Properties predicted by machine learning for known or invented materials (not calculations)

We ran ML-r2SCAN+rVV10 on SiBC glass (atomic ratio Si:B:C = 18:27:55, 2.609 g/cm3) (remark: a learned potential made the glass) and found that its energy of formation ΔEf is 0.35 eV per atom. When the (001) Cr2AgF7 surface (Imma) is calculated with ML-r2SCAN+rVV10, the surface energy σ is 0.85 J m⁻². When the (0001) Zr2Co2H4Au surface (P3) is calculated with ML-DFT (r2SCAN), the electron work function is 4.25 eV. We ran ML-DFT (r2SCAN) on ZrC5 (Cmmm) and found that its plasma energy ħω_p is 6.01 eV. When the (100) RuMnSc surface (Imma) is calculated with ML-DFT (r2SCAN), the electron work function is 3.72 eV. We ran ML-DFT (r2SCAN) on cadmium metaniobate (Pnma) (remark: without LO-TO splitting) and found that its top zone-centre optical mode is 908 cm^-1. We ran ML-r2SCAN with HSE06's shift on amorphous Si84B8Y8 oxide (remark: a learned potential made the glass; this method failed a lab check) and found that its estimated Tauc gap energy ET is 6.96 eV. We ran ML-r2SCAN+rVV10 on Pt3Ru21Ba40 (I4/m) and found that its compression modulus is 23.7 GPa. When the (301) surface of SnTi2O6 (P42/mnm) is calculated with ML-r2SCAN+rVV10, the E_vac − E_VBM is 7.75 eV. When the ZrO2/AgHf interface is calculated with ML-DFT (r2SCAN) (remark: a learned potential made the glass), the work of adhesion Wad for rigid separation is 2.68 J m⁻². When Ga5NiSr2Si (Pmmm) is calculated with ML-DFT (r2SCAN), the G-modulus is 40.9 GPa. We ran ML-DFT (r2SCAN) on cobalt containing dissolved nitrogen at 700 kelvin and found that its segregation free energy at grain boundaries (ΔF_seg) is -0.61 eV. When KTaO3/PbHf0.5Ti0.5O3 on BaHf0.5Ti0.5O3(001) is calculated with an ML model of a dielectric-dependent hybrid+SOC (remark: this method failed a lab check), the VBO (KTaO3 − PbHf0.5Ti0.5O3) is -0.82 eV. When the (10-10) surface of FeGaTeO6 (P-31c) is calculated with ML-DFT (r2SCAN), the surface energy σ is 1.24 J m⁻². We ran ML-r2SCAN+rVV10 on Sb(0001)/TaSi2(11−21) (remark: this method failed a lab check) and found that its interface separation energy is 1.14 J m⁻². When Sb2AsTe (R-3m) is calculated with ML-PBEsol+SOC, the electrical resistivity at 300 K is 17.0 μΩ cm. When Ge on As's site in IrAs3 (Im-3) is calculated with ML-DD-RSH-CAM (remark: further charges may be stable), the E(0/1−) - E_VBM is 0.00 eV. We ran ML-r2SCAN+rVV10 on Li3SnSb3Se8 (P-3) and found that its formation energy from the elements is -0.65 eV per atom. When amorphous Ge2Nb2O9 on GaN is calculated with ML-r2SCAN with hybrid band edges (remark: a learned potential made the glass; this method failed a lab check), the CBO (Ge2Nb2O9 − GaN) is 1.14 eV. When NaBa4SiS4 (I-4) is calculated with ML-DFT (r2SCAN), the electron effective mass m* is 0.88 m_e. When Cu5SbGa (Cmmm) is calculated with ML-DFT (r2SCAN), the plasma energy ħω_p is 6.55 eV. We ran ML-HSE06+SOC on the In0.5Ga0.5P0.4375Sb0.5625–GaP heterointerface, coherently strained to (001)-oriented GaSb (remark: this method failed a lab check) and found that its CBO (GaP − In0.5Ga0.5P0.4375Sb0.5625) is -0.28 eV. When Cd5Te20Pd6Pt9 (Pm-3m) is calculated with ML-hybrid DFT (HSE06), the estimated VBM–CBM gap is 0.00 eV. We ran ML-HSE06+SOC on the Al0.8125In0.1875P–AlP0.25As0.75 heterointerface, coherently strained to (001)-oriented Al0.8125Ga0.1875P (remark: this method failed a lab check) and found that its CBO (AlAs0.75P0.25 − In0.1875Al0.8125P) is -0.01 eV.